Estimates from a network trained on simulations for known or invented materials:

Compound, Theory, Remark, Electron injection barrier [eV]
"Pb2ZrTiO6(100) [perovskite (110)] contacted by Co2Si(100), fit 4", ML-r2SCAN+rVV10 with HSE06 band edges, this method failed a lab check, 1.20
"ferroelectric orthorhombic ZrO2(110) contacted by CuAl2(101), fit 3", ML-r2SCAN+rVV10 with HSE06 band edges, this method failed a lab check, 1.09
NiO(100) contacted by tetragonal YSi2(001), ML-r2SCAN+rVV10 with HSE06 band edges, this method failed a lab check, 2.25
SrCaSn(001) contacted by PtCoO2(01-12), ML-r2SCAN+rVV10 with HSE06 band edges, this method failed a lab check, 0.66
RbAlF4(001) contacted by LaRh(111), ML-r2SCAN+rVV10 with HSE06 band edges, this method failed a lab check, 2.79
hexagonal MoS2(0001) contacted by Ti2AlN(0001), ML-r2SCAN+rVV10 with HSE06 band edges, this method failed a lab check, 0.65
CaF2(111) contacted by MgPd(110), ML-r2SCAN+rVV10 with HSE06 band edges, this method failed a lab check, 2.75
ZnIn2Te4(100) contacted by Nb(110), ML-r2SCAN+rVV10 with HSE06 band edges, this method failed a lab check, 0.83
Ba2Bi2O5(100) contacted by Fe2B(101), ML-r2SCAN+rVV10 with HSE06 band edges, this method failed a lab check, 0.70
cubic GeTe(100) contacted by LaRh(111), ML-r2SCAN+rVV10 with HSE06 band edges, this method failed a lab check, 0.36
c-BN(110) contacted by TiAl3(001), ML-r2SCAN+rVV10 with HSE06 band edges, this method failed a lab check, 2.96
CdAs2(100) contacted by Ni3Sn4(001), ML-r2SCAN+rVV10 with HSE06 band edges, this method failed a lab check, 0.20